Estimates, from a fitted model

# ML-estimated Debye temperature [K]; ML-estimated formation enthalpy [eV/atom]; ML-estimated compression modulus [gigapascals]; ML-estimated thermal conductivity [W/(m K)]; ML-estimated linear thermal expansion coefficient [10⁻⁶/K]
PrCo₁.₆Ir₀.₂As₂ | 300 -0.8 87 8.3 14.9
YSnPt2 | 240 -1.0 136 19.0 11.5
BaSbCuO3 | 240 -1.9 46.4 1.32 12.1
Fe5B2.33P0.67 | 570 -0.32 206 13.1 10.7
Fe₂O | 360 -0.8 129 10.8 13.1
CeAl₁₃ | 440 -0.17 81 34.1 16.3
Sc₆AsS₅ | 440 -2.0 103 20.4 12.9
Cs₂Mn₃O₄ | 270 -1.9 54 1.99 17.9